formula & theory & remark & hole barrier from the first layer into the second [eV] \\
\hline
Ga₀.₇₅In₀.₂₅P/In₀.₁₂₅Al₀.₀₆₂₅Ga₀.₈₁₂₅As₀.₁₈₇₅P₀.₈₁₂₅ interface, strained to Al₀.₅Ga₀.₅As (001) & ML-HSE06 + SOC & this method failed a lab check & -0.1 \\
Zn₀.₂₅Cd₀.₇₅S₀.₅Se₀.₅/AlP interface, strained to GaAs (001) & ML-HSE06 + SOC & this method failed a lab check & -0.2 \\
InP₀.₈₁₂₅As₀.₁₈₇₅/In₀.₈₇₅Ga₀.₁₂₅As₀.₃₁₂₅P₀.₆₈₇₅ interface, strained to InP (001) & ML-HSE06 + SOC & this method failed a lab check & -0.1 \\
AlP/Ga₀.₃₇₅Al₀.₆₂₅P interface, strained to GaAs (110) & ML-HSE06 + SOC & this method failed a lab check & -0.2 \\
AlAs0.125Sb0.875/GaP0.25Sb0.75 on GaSb(001) & ML-HSE06 + SOC & this method failed a lab check & -0.5 \\
Ga₀.₁₈₇₅In₀.₈₁₂₅As/Ga₀.₁₈₇₅In₀.₈₁₂₅P interface, strained to InP (001) & ML-HSE06 + SOC & this method failed a lab check & 0.5 \\
Ge/AlSb₀.₁₈₇₅As₀.₈₁₂₅ interface, strained to InP (001) & ML-HSE06 + SOC & this method failed a lab check & 0.9 \\
Zn0.6875Mg0.3125S0.1875Se0.8125/Zn0.4375Cd0.5625S on GaAs(001) & ML-HSE06 + SOC & this method failed a lab check & 0.3 \\
In0.25Al0.125Ga0.625As/Al0.5625Ga0.4375As on GaAs(001) & ML-HSE06 + SOC & this method failed a lab check & 0.4 \\
Ge0.90625Sn0.09375/AlAs0.75P0.25 on GaAs(110) & ML-HSE06 + SOC & this method failed a lab check & 1.5 \\
Ge₀.₀₉₃₇₅Si₀.₉₀₆₂₅/Si interface, strained to Si₀.₉₃₇₅Ge₀.₀₆₂₅ (110) & ML-HSE06 + SOC & this method failed a lab check & 0.1 \\
InP/In₀.₀₆₂₅Al₀.₅Ga₀.₄₃₇₅As₀.₈₁₂₅P₀.₁₈₇₅ interface, strained to In₀.₁₂₅Ga₀.₈₇₅As (001) & ML-HSE06 + SOC & this method failed a lab check & 0.0 \\
Ge/Ge₀.₉₆₈₇₅Si₀.₀₃₁₂₅ interface, strained to Si₀.₂₈₁₂₅Ge₀.₇₁₈₇₅ (110) & ML-HSE06 + SOC & this method failed a lab check & 0.0 \\
Al₀.₇₅Ga₀.₂₅As₀.₅₆₂₅Sb₀.₄₃₇₅/GaP₀.₂₅As₀.₇₅ interface, strained to InP (001) & ML-HSE06 + SOC & this method failed a lab check & -0.1 \\
Ge/Hg₀.₁₂₅Zn₀.₆₈₇₅Cd₀.₁₈₇₅S interface, strained to Si (110) & ML-HSE06 + SOC & this method failed a lab check & 2.1 \\
GaSb/InP₀.₅₆₂₅As₀.₄₃₇₅ interface, strained to InAs (001) & ML-HSE06 + SOC & this method failed a lab check & 0.7 \\
Al₀.₅In₀.₅As/Al₀.₉₃₇₅Ga₀.₀₆₂₅As₀.₃₇₅Sb₀.₆₂₅ interface, strained to InP (110) & ML-HSE06 + SOC & this method failed a lab check & -0.5 \\
Si/GaAs interface, strained to Ge (001) & ML-HSE06 + SOC & this method failed a lab check & -0.1 \\
ZnS0.125Se0.875/ZnSe on In0.125Ga0.875As(110) & ML-HSE06 + SOC & this method failed a lab check & 0.0 \\
Ge0.9375Sn0.0625/Si on Si0.25Ge0.75(001) & ML-HSE06 + SOC & this method failed a lab check & 0.8 \\
GaN/In₀.₂₅Al₀.₅Ga₀.₂₅N interface, strained to GaN (101̄0) & ML-HSE06 + SOC & this method failed a lab check & 0.1 \\
In0.5625Ga0.4375As/GaAs0.75Sb0.25 on GaSb(110) & ML-HSE06 + SOC & this method failed a lab check & -0.3 \\
Ga₀.₇₅In₀.₂₅As/Al₀.₁₈₇₅Ga₀.₈₁₂₅As₀.₈₁₂₅P₀.₁₈₇₅ interface, strained to GaAs (001) & ML-HSE06 + SOC & this method failed a lab check & 0.3 \\
Cd₀.₃₇₅Zn₀.₆₂₅S/Al₀.₄₃₇₅In₀.₅₆₂₅As interface, strained to InP (001) & ML-HSE06 + SOC & this method failed a lab check & -1.0 \\
Ga₀.₅Al₀.₅Sb/Ga₀.₈₁₂₅In₀.₁₈₇₅Sb interface, strained to GaSb (110) & ML-HSE06 + SOC & this method failed a lab check & -0.3 \\
Ga₀.₅In₀.₅As/Ga₀.₅₆₂₅In₀.₄₃₇₅As interface, strained to In₀.₄₆Al₀.₅₄As (001) & ML-HSE06 + SOC & this method failed a lab check & 0.0 \\
Al₀.₀₆₂₅Ga₀.₉₃₇₅As₀.₅₆₂₅Sb₀.₄₃₇₅/Al₀.₄₃₇₅In₀.₅₆₂₅As interface, strained to In₀.₂₅Al₀.₇₅As (110) & ML-HSE06 + SOC & this method failed a lab check & 0.5 \\
In₀.₆₂₅Al₀.₃₇₅As₀.₆₈₇₅Sb₀.₃₁₂₅/InP₀.₇₅As₀.₂₅ interface, strained to GaAs (110) & ML-HSE06 + SOC & this method failed a lab check & 0.6 \\
In₀.₁₈₇₅Ga₀.₈₁₂₅As₀.₆₂₅Sb₀.₃₇₅/In₀.₃₁₂₅Al₀.₅Ga₀.₁₈₇₅As₀.₂₅P₀.₇₅ interface, strained to InP (001) & ML-HSE06 + SOC & this method failed a lab check & 0.7 \\
In₀.₆₈₇₅Ga₀.₃₁₂₅As₀.₅Sb₀.₅/Al₀.₆₈₇₅In₀.₃₁₂₅Sb interface, strained to GaP₀.₂₅Sb₀.₇₅ (001) & ML-HSE06 + SOC & this method failed a lab check & -0.1 \\
In0.1875Al0.8125N/In0.25Al0.75N on Al0.3125Ga0.6875N(0001) & ML-HSE06 + SOC & this method failed a lab check & -0.2 \\
In0.375Al0.625As0.625P0.375/In0.125Ga0.875P0.875Sb0.125 on AlAs0.375P0.625(001) & ML-HSE06 + SOC & this method failed a lab check & -0.2 \\